Neural-network predictions for possibly hypothetical materials (not first-principles results).

- triclinic TaV6Sn2O15 (P-1): ML-HSE06 hybrid DFT total magnetic moment per atom 0.073 μ_B/atom